## interface between BeW and a-HfSiO<sub>4</sub>
ML-DFT (r2SCAN) results
remark: a learned potential made the glass; this method failed a lab check
gate electrode EWF: 4.12 eV

## orthorhombic SrV<sub>2</sub>O<sub>6</sub> (211) surface (Pbcn, No. 60)
ML-DFT (r2SCAN) results
IP: 7.22 eV

## trigonal CaMnFeAs<sub>2</sub> (11-20) surface (P3m1, No. 156)
ML-DFT (r2SCAN) results
surface energy σ: 0.91 J m-2

## trigonal Zr<sub>3</sub>Al<sub>3</sub>Ge<sub>6</sub>Mo<sub>2</sub>Pd (P-3m1, No. 164)
ML-DFT (r2SCAN) results
modulus of rigidity (G): 83 GPa

## monoclinic Ba<sub>5</sub>HfScGaSe<sub>10</sub> (C2/c, No. 15)
ML-DFT (r2SCAN) results
static k value: 18.0

## β-Al<sub>1.5</sub>In<sub>0.25</sub>Ga<sub>0.25</sub>O<sub>3</sub>/β-Al<sub>0.5</sub>In<sub>0.25</sub>Ga<sub>1.25</sub>O<sub>3</sub> heterojunction, coherently strained to (001)-oriented β-Al<sub>0.25</sub>Ga<sub>1.75</sub>O<sub>3</sub>
an ML model of a dielectric-dependent hybrid + spin-orbit coupling results
remark: this method failed a lab check
electron barrier from β-Al<sub>1.5</sub>In<sub>0.25</sub>Ga<sub>0.25</sub>O<sub>3</sub> into β-Al<sub>0.5</sub>In<sub>0.25</sub>Ga<sub>1.25</sub>O<sub>3</sub>: -0.68 eV

## orthorhombic LaNiCu (102) surface (Pnma, No. 62)
ML-DFT (r2SCAN) results
surface energy σ: 1.02 J m-2

## orthorhombic Li<sub>2</sub>Ga<sub>2</sub>TiGeO<sub>8</sub> (P222<sub>1</sub>, No. 17), H<sub>i</sub>
an ML model of the study of a defect (r²SCAN, against HSE06's band edges, with one trapped carrier's self-interaction removed) results
remark: further charges may be stable
ΔE<sub>f</sub> of the defect at midgap under optimal growth conditions for its formation: 0.23 eV

## orthorhombic ZrMgAsP (I2<sub>1</sub>2<sub>1</sub>2<sub>1</sub>, No. 24), V<sub>P</sub>
ML-r²SCAN with HSE06 band edges results
remark: further charges may be stable
donor level (0/1+) above E<sub>v</sub>: 0.69 eV

## orthorhombic Ta<sub>2</sub>NbGe (Cmcm, No. 63)
ML-DFT (r2SCAN) results
mean linear CTE at 300 K: 6.4 ×10⁻⁶ K⁻¹

## orthorhombic La<sub>2</sub>YRhAl<sub>3</sub>Sn<sub>2</sub> (Amm2, No. 38)
ML-DFT (r2SCAN) results
bulk modulus B<sub>0</sub>: 75 GPa

## Ga3SbTe6 (R-3m)
ML-r²SCAN and r²SCAN+rVV10 results
optical dielectric constant: 14.1